Surrogate-model predictions

estimated r2SCAN+rVV10 predicts that a film of tetragonal CuAu(101) on hcp Os(10-11) has a work of separation (WoS) of 4.22 J/m2.
estimated r2SCAN+rVV10 gives P21/m Ir4Si5(001) on R-3m KLaO2(10-14) (remark: this method failed a lab check: work of separation) a work of separation (WoS) of 1.31 J/m2.
estimated r2SCAN+rVV10 predicts that a film of cubic YZn(100) on orthorhombic ScAlN2(110) [wurtzite (10-10)] (remark: this method failed a lab check: work of separation) has a work of separation (WoS) of 1.87 J/m2.
estimated r2SCAN+rVV10 predicts that a film of cubic VH2(110) on rhombohedral RbDyS2(10-14) (remark: this method failed a lab check: work of separation) has a work of separation (WoS) of 1.3 J/m2.
estimated r2SCAN+rVV10 gives a film of antifluorite K2Te(110) on cubic TlBr(100) a work of separation (WoS) of 0.3 J/m2.
estimated r2SCAN+rVV10 predicts that a film of cubic MgAg(100) on ferroelectric orthorhombic HfO2(100) (remark: this method failed a lab check: work of separation) has a work of separation (WoS) of 1.25 J/m2.
estimated r2SCAN+rVV10 gives Pnma CoB(210) on Fm-3m ScSe(100) a work of separation (WoS) of 2.38 J/m2.
estimated r2SCAN+rVV10 predicts that a CoAl(110)/CaF2(110) stack (remark: this method failed a lab check: a work of adhesion's change between two substrates) has an interfacial cleavage energy of 0.58 J/m2.
estimated r2SCAN+rVV10 gives a film of tetragonal Hf5Te4(110) on cubic LaPt2(110) a work of separation (WoS) of 1.79 J/m2.
estimated r2SCAN+rVV10 predicts that a film of rhombohedral Bi(01-12) on enargite-type Cu3PSe4(010) (remark: this method failed a lab check: work of separation) has a work of separation (WoS) of 0.35 J/m2.
estimated r2SCAN+rVV10 predicts that a film of tetragonal TiAl(001) on rhombohedral Ba3As2O8(0001) (remark: this method failed a lab check: work of separation) has a work of separation (WoS) of 0.36 J/m2.
estimated r2SCAN+rVV10 gives a film of cubic LaRu2(111) on trigonal HfTe2(0001) a work of separation (WoS) of 1.41 J/m2.
estimated r2SCAN+rVV10 gives a film of L10 NbIr(100) on monoclinic TaAs2(20-1) a work of separation (WoS) of 3.27 J/m2.
estimated r2SCAN+rVV10 predicts that a film of tetragonal K2MgH4(001) on tetragonal BaCu2O2(001) has a work of separation (WoS) of 1.18 J/m2.
estimated r2SCAN+rVV10 predicts that a film of orthorhombic Ni3B(001) on tetragonal XeF2(101) (remark: this method failed a lab check: work of separation) has a work of separation (WoS) of 1.92 J/m2.
estimated r2SCAN+rVV10 gives a film of L12 CuAu3(110) on orthorhombic Sr2Nb2O7(010) (remark: this method failed a lab check: work of separation) a work of separation (WoS) of 1.02 J/m2.
estimated r2SCAN+rVV10 predicts that a film of CrB-type TaB(010) on cubic LaSn3(100) has a work of separation (WoS) of 3.46 J/m2.
estimated r2SCAN+rVV10 predicts that a film of tetragonal LaCuOSe(102) on half-Heusler NbFeSb(110) has a work of separation (WoS) of 1.42 J/m2.
estimated r2SCAN+rVV10 gives a Tl(0001)/Sc-terminated ScB2(0001) stack (remark: this method has passed no lab check, and failed one on pairs that react) an interfacial cleavage energy of 1.85 J/m2.
estimated r2SCAN+rVV10 gives F-43m BAs(110) on P2/c InTaO4(010) a work of separation (WoS) of 1.5 J/m2.
estimated r2SCAN+rVV10 predicts that I41md NbAs(001) on Fm-3m LaTe(100) has a work of separation (WoS) of 2.16 J/m2.
estimated r2SCAN+rVV10 predicts that a film of orthorhombic NiSi(011) on cubic TmAu(100) has a work of separation (WoS) of 3.43 J/m2.
estimated r2SCAN+rVV10 predicts that a film of orthorhombic GaO2H(100) on matlockite-type PbBrF(001) has a work of separation (WoS) of 0.22 J/m2.
estimated r2SCAN+rVV10 predicts that a CoAl(110)/KBr(110) stack (remark: this method failed a lab check: a work of adhesion's change between two substrates) has an interfacial cleavage energy of 0.37 J/m2.
estimated r2SCAN+rVV10 gives a Pd(001)/Zr-terminated ZrB2(0001) stack (remark: this method has passed no lab check, and failed one on pairs that react) an interfacial cleavage energy of 5.73 J/m2.
estimated r2SCAN+rVV10 predicts that a film of cubic ScB12(111) on hexagonal NbB2(0001) has a work of separation (WoS) of 7.78 J/m2.
estimated r2SCAN+rVV10 predicts that a film of β-Ta2N(11-2-1) on tetragonal CoSn2(110) has a work of separation (WoS) of 2.52 J/m2.
estimated r2SCAN+rVV10 gives Fd-3m LaMg2(111) on Pnma Pt2Ge3(100) a work of separation (WoS) of 3.03 J/m2.
estimated r2SCAN+rVV10 gives a film of cubic RuAl(110) on orthorhombic CaTi2O4(021) a work of separation (WoS) of 3.4 J/m2.
estimated r2SCAN+rVV10 predicts that a film of tetragonal Sn(100) on tetragonal TiAl(101) has a work of separation (WoS) of 2.19 J/m2.
estimated r2SCAN+rVV10 gives a film of fcc Au(110) on orthorhombic Cs2P3(001) (remark: this method failed a lab check: work of separation) a work of separation (WoS) of 0.48 J/m2.
estimated r2SCAN+rVV10 predicts that P3121 AlPO4(10-10) on Cmc21 Si2N2O(100) has a work of separation (WoS) of 2.29 J/m2.